Machine-learning estimates, not calculations

{"formula": "orthorhombic PdSi(011)/MAX-phase Ti2GaN(0001)", "xc": "ML-r2SCAN+rVV10", "work of separation [J/m2]": 4}
{"formula": "cubic Ir(110)/cubic Cu3TaS4(110)", "xc": "ML-r2SCAN+rVV10", "remark": "this method failed a lab check: work of separation", "work of separation [J/m2]": 2.3}
{"formula": "tetragonal MoO2(100)/cubic SrHg(110)", "xc": "ML-r2SCAN+rVV10", "work of separation [J/m2]": 1.8}
{"formula": "tetragonal BaNb4O6(001)/tetragonal MgSiAs2(101)", "xc": "ML-r2SCAN+rVV10", "remark": "this method failed a lab check: work of separation", "work of separation [J/m2]": 1}